Estimates for ideal, clean interfaces

Calculations on In(101) on ThO2(111) (fluorite structure) with ML-r2SCAN+rVV10 (remark: this method failed a lab check: a work of adhesion's change between two substrates) yield a work of separation of 0.54 J/m².

Calculations on cubic ZrO2 (111) with a WB2 (0001) overlayer with ML-r2SCAN+rVV10 (remark: this method failed a lab check: work of separation) yield a work of separation of 2.11 J/m².

Calculations on KH (100) with a tetragonal GeO2 (100) overlayer with ML-r2SCAN+rVV10 yield a work of separation of 0.44 J/m².

Calculations on Mo3Ge (100) with a NiSb2 (010) overlayer with ML-r2SCAN+rVV10 yield a work of separation of 2.62 J/m².

Calculations on RuGe (100) with a Be (10-10) overlayer with ML-r2SCAN+rVV10 (remark: this method failed a lab check: work of separation) yield a work of separation of 3.64 J/m².

With ML-r2SCAN+rVV10, we obtain for GaBO3 (10-11) with a Ti6O (10-10) overlayer (remark: this method failed a lab check: work of separation) a work of separation of 3.02 J/m².

Calculations on Cs2S (100) with a HfS3 (001) overlayer with ML-r2SCAN+rVV10 yield a work of separation of 0.33 J/m².

With ML-r2SCAN+rVV10, we obtain for P63/mmc Tc(0001) on I41/a BaWO4(001) (remark: this method failed a lab check: work of separation) a work of separation of 1.04 J/m².

Calculations on the Ta-terminated TaB2 (0001) (aluminium diboride type)/CoAl (110) interface with ML-r2SCAN+rVV10 (remark: this method has passed no lab check, and failed one on pairs that react) yield a work of separation of 4.95 J/m².

With ML-r2SCAN+rVV10, we obtain for CaF2 (111) with a NbSi2 (10-10) overlayer (remark: this method failed a lab check: work of separation) a work of separation of 0.84 J/m².

With ML-r2SCAN+rVV10, we obtain for AlWO4 (20-1) with a Cr2AlC (10-10) overlayer (remark: this method failed a lab check: work of separation) a work of separation of 1.55 J/m².

With ML-r2SCAN+rVV10, we obtain for Mo5Si3 (101) with a W2B (101) overlayer a work of separation of 4.89 J/m².

With ML-r2SCAN+rVV10, we obtain for Cmcm ZrSi(001) on Fm-3m Ir2P(111) a work of separation of 3.93 J/m².

With ML-r2SCAN+rVV10, we obtain for hexagonal MoTe2 (0001) with a Pt (100) overlayer (remark: this method failed a lab check: work of separation) a work of separation of 1.69 J/m².

Calculations on Pm-3n Nb3Pt(100) on R-3m NaScO2(10-14) with ML-r2SCAN+rVV10 (remark: this method failed a lab check: work of separation) yield a work of separation of 1.31 J/m².

With ML-r2SCAN+rVV10, we obtain for AgCoO2 (0001) with a RuO2 (100) overlayer (remark: this method failed a lab check: work of separation) a work of separation of 1.36 J/m².

With ML-r2SCAN+rVV10, we obtain for CdZnTe2 (001) [zincblende (100)] with a NiBr2 (0001) overlayer a work of separation of 0.23 J/m².

With ML-r2SCAN+rVV10, we obtain for CuGaS2 (101) with a ScNi2 (111) overlayer (remark: this method failed a lab check: work of separation) a work of separation of 2.51 J/m².

With ML-r2SCAN+rVV10, we obtain for hexagonal Si3N4 (10-10) with a TmIn3 (110) overlayer (remark: this method failed a lab check: work of separation) a work of separation of 2.37 J/m².

With ML-r2SCAN+rVV10, we obtain for Tm (10-10) with a NdCd (110) overlayer a work of separation of 2.08 J/m².

Calculations on Zr2InN (0001) with a Nb3Sn (100) overlayer with ML-r2SCAN+rVV10 yield a work of separation of 3.6 J/m².

Calculations on hexagonal MoTe2 (0001) with a Na2PtO2 (001) overlayer with ML-r2SCAN+rVV10 yield a work of separation of 0.43 J/m².

With ML-r2SCAN+rVV10, we obtain for tetragonal GeO2 (100) with a NiO (100) overlayer a work of separation of 1.05 J/m².

With ML-r2SCAN+rVV10, we obtain for Sr3SnO (100) with a Nb3Au (100) overlayer a work of separation of 2.5 J/m².

Calculations on SrN2O6 (100) with a SrNbO3 (010) overlayer with ML-r2SCAN+rVV10 (remark: this method failed a lab check: work of separation) yield a work of separation of 2.55 J/m².

Calculations on Sr(111) on AlF3(11−20) (rhombohedral trifluoride structure) with ML-r2SCAN+rVV10 (remark: this method failed a lab check: a work of adhesion's change between two substrates) yield a work of separation of 0.64 J/m².

Calculations on TiS3 (001) with a TaB2 (10-11) overlayer with ML-r2SCAN+rVV10 (remark: this method failed a lab check: work of separation) yield a work of separation of 0.85 J/m².

Calculations on Fm-3m Rh2P(110) on P4/mcc TaTe4(110) with ML-r2SCAN+rVV10 yield a work of separation of 1.35 J/m².

Calculations on the Sr-terminated SrMoO3 (001) (cubic perovskite type)/TiN (001) interface with ML-r2SCAN+rVV10 (remark: this method has passed no lab check, and failed one on pairs that react) yield a work of separation of 0.91 J/m².

With ML-r2SCAN+rVV10, we obtain for CuCl (100) with a cubic GeTe (100) overlayer a work of separation of 0.49 J/m².

Calculations on AlSb (110) with a Sr4P2O (110) overlayer with ML-r2SCAN+rVV10 yield a work of separation of 0.87 J/m².

With ML-r2SCAN+rVV10, we obtain for WS2 (0001) with a PtGe2 (110) overlayer (remark: this method failed a lab check: work of separation) a work of separation of 0.29 J/m².